Calculated results with some random noise added

approximate hybrid DFT (HSE06) run on gallium(III) arsenide (GaAs), indium-on-gallium substitution adjacent to an indium-on-gallium substitution finished: association energy ((In_Ga–In_Ga)⁰ formed from In_Ga⁰ + In_Ga⁰, isolated defects minus complex) = 0.13 eV
approximate hybrid DFT (HSE06) run on monoclinic HfO2 in P21/c, N on O's site next to Nb on Hf's site finished: (3+/0) CTL above the VBM = 1.52 eV
approximate hybrid DFT (HSE06) run on aluminum nitride (AlN), interstitial nitrogen adjacent to a scandium-on-aluminum substitution finished: (+/0) CTL above the VBM = 1.41 eV
approximate hybrid DFT (HSE06) run on HfZrO4 in Pc, Ga on Hf's site next to a vacancy of O, an ordered alloy finished: (2+/+) CTL above the VBM = -0.03 eV
approximate hybrid DFT (HSE06) run on gallium(III) nitride (GaN), boron-on-gallium substitution adjacent to an arsenic-on-nitrogen substitution finished: association energy ((As_N–B_Ga)⁺ formed from As_N⁺ + B_Ga⁰, isolated defects minus complex) = 1.63 eV
approximate hybrid DFT (HSE06) run on boron nitride (BN) in F-43m, carbon-on-boron substitution adjacent to a carbon-on-boron substitution finished: association energy (Fermi energy at the valence band edge, isolated defects minus complex) = -0.59 eV
approximate hybrid DFT (HSE06) run on C in Fd-3m, Al on C's site next to Sn on C's site finished: association energy ((Al_C–Sn_C)⁺ formed from Al_C⁺ + Sn_C⁰, isolated defects minus complex) = 4.14 eV
approximate hybrid DFT (HSE06) run on zircon-type ZrSiO₄, phosphorus-on-silicon substitution adjacent to an aluminum-on-silicon substitution (remark: some electrons of P_Si(-3) may be the host's own) finished: association energy (Fermi level at the host's own trapped electron's level, isolated defects minus complex) = -0.49 eV
approximate hybrid DFT (HSE06) run on 4H-silicon carbide in P6₃mc, scandium-on-silicon substitution adjacent to a phosphorus-on-carbon substitution finished: association energy (Fermi energy at the valence band edge, isolated defects minus complex) = 0.47 eV
approximate hybrid DFT (HSE06) run on diamond cubic Si in Fd-3m, N on Si's site next to a vacancy of Si finished: association energy ((N_Si–V_Si)⁰ formed from N_Si⁰ + V_Si⁰, isolated defects minus complex) = 2.48 eV
approximate hybrid DFT (HSE06) run on Ga2O3 in C2/m, Sc migration by the vacancy mechanism, β-phase, on Ga's site, paired with a vacancy of Ga, charge -3 (remark: r2SCAN's barrier changed by -0.47 eV from the smaller supercell to the larger, so it may not be converged in the cell's size) finished: E_mig along [0 1 0] = 1.51 eV
approximate hybrid DFT (HSE06) run on cubic Y2O3 in Ia-3, Hf on Y's site next to N on O's site finished: association energy ((Hf_Y–N_O)⁺ formed from Hf_Y⁺ + N_O⁰, isolated defects minus complex) = 0.16 eV